# A fitted model's guesses for materials that may not exist (not simulated directly)

Task: estimate the ML-r2SCAN result for La6MgZn5 (P1).
Answer: estimated band gap 0.0 eV

Q: What does ML-r2SCAN give for Zr2TiSi (P42/n)?
A: The estimated band gap is 0.0 eV.

Q: What does ML-r2SCAN give for GaNiMgSr (R3m)?
A: The estimated band gap is 0.0 eV.

Q: What does ML-r2SCAN+rVV10 give for InAl₃Ca₃Si (P4/mmm)?
A: The estimated band gap is 0.0 eV.